Throughout this document, values are a machine-learned model's estimates of what the named functional would produce, not calculations or measurements. Some random noise has been added.

Modelling the Ti interstitial at the alpha-FeSi2 (tetragonal)/Si(100) interface (remark: an idealized interface) with ML-predicted r²SCAN, one finds that the interfacial dopant segregation energy is about -1.7 eV.
The table lists the ML-predicted r²SCAN segregation energy per dopant atom for a single Cr interstitial at the buried interface of TiPt3 (relaxed from COD 1539263)-covered Si(110) (remark: an idealized interface) as -2.3 eV.
ML-predicted HSE binding energy (positive if they attract) (between neutral defects) for vanadium at an interstitial site complexed with Cr at an interstitial site in tetragonal TiSrO3 (I4/mcm): about 2.3 eV.
In the ML-predicted r²SCAN description of the NiAl(110)/CoSi(001) boundary decorated with Cl at 8.7 atoms per nm² (remark: not checked against measurements), the relaxed adhesion energy (work per area to split the interface, minimized over which surface keeps the impurity) is 0.2 J m-2.
Evaluating the energy of segregation (dopant at the optimal interface site minus dopant in the semiconductor) for Ga on Si(111) with the Ge-on-Si substitution at the interface (remark: an idealized interface) with ML-predicted r²SCAN gives -0.06 eV.
In ML-predicted r²SCAN, the relaxed work of separation (impurity left on the energetically preferred surface) associated with a film of Ir(111) on Ni2B(101) with 5.2e14 Al atoms per square centimetre at the interface (remark: not checked against measurements) is 3.3 J m-2.
Q: What is the ML-predicted HSE binding energy (positive if they attract) (between neutral defects) for H on Ge's site next to interstitial Nb in zinc-blende SiGe (F-43m, an ordered alloy)? A: 2.8 eV.
When C on O's site next to Mn on Sn's site in rutile SnO2 (P42/mnm) is treated with ML-predicted HSE, the binding energy (positive if they attract) (between neutral defects) is 1.77 eV.
Note that the ML-predicted HSE association energy for neutral defects (> 0 is attractive) for Cd on Ga's site next to Co on Ga's site in wurtzite GaN (P63mc) is about 0.92 eV.
